Surrogate-model predictions

At the ML-predicted DFT-HSE06 level, the Ta$_{C}$–B$_{Si}$ pair in 4H-SiC shows a binding energy (positive if they attract) (B_Si(0) + Ta_C(+2) → B_Si–Ta_C(+2)) of 2.34 eV. At the surrogate DFT-HSE06 level, the Li$_{i}$–H$_{i}$ pair in cubic BN (F$\bar{4}$3m) (remark: shallow levels aren't counted) shows a transition level below conduction band (+2/0) of 2.89 eV. At the ML-predicted DFT-HSE06 level, Sc on Hf's site next to Si on O's site in HfZrO4 (Pc) (an ordered alloy) (remark: shallow levels aren't counted) shows a transition level below conduction band (+3/+1) of 2.55 eV. According to surrogate DFT-HSE06, the Cr$_{i}$–W$_{Si}$ pair in tetragonal ZrSiO$_{4}$ (I4$_{1}$/amd) has a binding energy (positive if they attract) (W_Si(+2) + Cr_i(+3) → W_Si–Cr_i(+5)) of -1.77 eV. At the ML-DFT-HSE06 level, Br on As's site next to a vacancy of B in cubic BAs (F-43m) (remark: shallow levels aren't counted) shows a transition level above valence band (+1/0) of 0.4 eV. At the surrogate DFT-r2SCAN level, Ta migration by the interstitial mechanism in HfSiO4 (I41/amd) (zircon-type, charge +4) shows a migration barrier of 0.85 eV. According to ML-predicted DFT-HSE06, the V$_{C}$–Ge$_{C}$ pair in cubic C (Fd$\bar{3}$m) has a binding energy (positive if they attract) (Ge_C(0) + v_C(+1) → Ge_C–v_C(+1)) of 5.86 eV. At the ML-DFT-HSE06 level, Mn$_{i}$ migration in AlN (triply positive) shows a migration barrier of 2.04 eV. At the ML-estimated DFT-HSE06 level, the O$_{i}$–Sc$_{Al}$ pair in alpha-Al$_{2}$O$_{3}$ (R$\bar{3}$c) shows a binding energy (positive if they attract) (between neutral defects) of 0.6 eV. At the ML-DFT-HSE06 level, the I$_{N}$–I$_{N}$ pair in β-Si$_{3}$N$_{4}$ (P6$_{3}$/m) (remark: shallow levels aren't counted) shows a transition level above valence band (0/-2) of 5.25 eV. According to ML-DFT-HSE06, the Ti$_{In}$–Sn$_{In}$ pair in InP has a binding energy (positive if they attract) (between neutral defects) of -0.01 eV. At the estimated DFT-HSE06 level, He$_{i}$ migration in tetragonal ZrO$_{2}$ (P4$_{2}$/nmc) (net charge 0) shows a migration barrier of 1.25 eV. At the ML-estimated DFT-HSE06 level, Na on In's site next to Y on In's site in bixbyite In2O3 (Ia-3) (remark: shallow levels aren't counted) shows a transition level above valence band (-1/-2) of 1.11 eV. According to estimated DFT-HSE06, Ca on Sn's site next to Li on Sn's site in rutile SnO2 (P42/mnm) has a binding energy (positive if they attract) (Ca_Sn(-1) + Li_Sn(-1) → Ca_Sn–Li_Sn(-2)) of 1.25 eV. At the estimated DFT-HSE06 level, the Cl$_{O}$–Al$_{Mg}$ pair in MgO shows a binding energy (positive if they attract) (Al_Mg(+1) + Cl_O(+1) → Al_Mg–Cl_O(+2)) of -0.37 eV. At the ML-DFT-HSE06 level, the Li$_{i}$–K$_{i}$ pair in ZnO shows a binding energy (positive if they attract) (between neutral defects) of -0.33 eV.